Estimates, from a fitted model

Columns: ML-estimated hardness [GPa]; ML-estimated bulk modulus [gigapascals]
YAsPt is 5.1 121
Ga5Se6 is 2.6 41.3
Sc6Ge5 is 5.9 96
Al0.0016Ga0.0144Co0.988Ge0.996 is 7.0 163
LaAuSi is 3.9 94
B4P is 30 186
NiS0.9Se1.1 is 5.4 84
Al2B is 6.0 114